Estimates from a network trained on simulations for materials that may not exist:

Calculations on the (11-20) surface of Si8C7ONH (R3m) (from the bulk band edges) with ML-HSE yield an IP of 6.22 eV. Calculations on the (11-1) surface of monoclinic CeOHF (P2₁/c) (from the bulk band edges) with ML-HSE yield an IP of 4.92 eV. With ML-HSE, we obtain for the (010) surface of Ac2O2(CN2) (Cmce) (from the bulk band edges) an IP of 5.81 eV. With ML-HSE, we obtain for the (100) surface of cubic SiAs₄Te₈ (F-43m) (from the bulk band edges) an IP of 5.01 eV. With ML-r²SCAN, we obtain for the (110) surface of tetragonal AgBS₂ (I-42d) (from the bulk band edges) an IP of 5.70 eV. Calculations on the (100) surface of monoclinic Sr₆LaAgB₇RhO₂₀ (P2₁/c) (from the bulk band edges) with ML-HSE yield an IP of 5.55 eV. Calculations on the (110) surface of CaMnO2 (P4/mmm) (from the bulk band edges) with ML-r²SCAN yield an IP of 3.47 eV. Calculations on the (101) surface of monoclinic GeV₂MoO₁₀ (P2₁) (from the bulk band edges) with ML-r2SCAN+U yield an IP of 9.07 eV. Calculations on the (10-11) surface of trigonal FeMg₂SrH₈ (P-3m1) (from the bulk band edges) with ML-r²SCAN yield an IP of 4.10 eV. Calculations on the (110) surface of tetragonal Ga₄Si₃O₁₂ (I-42d) (from the bulk band edges) with ML-r²SCAN yield an IP of 8.74 eV. With ML-HSE, we obtain for the (10-11) surface of Ba6HfMg7N10 (P-3m1) (from the bulk band edges) an IP of 2.36 eV. Calculations on the (10-1) surface of monoclinic ZrHf₃O₈ (P2) (from the bulk band edges) with ML-HSE yield an IP of 7.18 eV.